Estimates, from a fitted model

For each compound: ML-estimated lattice parameter a [ångströms]; ML-estimated incompressibility [GPa]; ML-estimated total thermal conductivity [W/(cm K)]; ML-estimated Debye temperature [K]; ML-estimated volume per atom [Å³]
Na6AsBrO5 (space group #216) = 9.34 43 0.0206 355 15.8
TaPdIn (space group #216) = 6.53 150 0.068 274 19.0
Mn2Fe2O7 (space group #227) = 8.56 200 0.065 600 10.0
RbSrSiO3F (space group P-6m2) = 5.831 63 0.0158 377 16.5
Dy4Si2Se3O7 (space group I41/amd) = 9.67 120 0.0256 352 15.2
Li2Si3GeO9 (space group #176) = 7.50 100 0.0403 652 11.1
Sr3PbN (space group #221) = 5.188 46 0.0189 230 29
CsYSe2 (space group R-3m) = 4.226 39 0.0183 218 32
Ir0.9Mo0.1 (space group #225) = 7.07 340 0.69 410 14.2
Nb3BrCl6 (space group #205) = 9.34 29 0.0151 218 23
SrGa2Ag2 (space group #139) = 4.543 59 0.361 216 22
LaAg3Sn2 (space group #191) = 6.110 69 0.138 213 23
NdPbPd2 (space group #225) = 6.75 90 0.102 171 21
SrAgF3 (space group Pm-3m) = 4.458 61 0.0128 264 16.2
Rb3Tb14Ru6O36 (space group #167) = 8.78 150 0.0212 390 13.2
LuOs3Ta2 (space group #191) = 5.200 260 0.113 278 17.0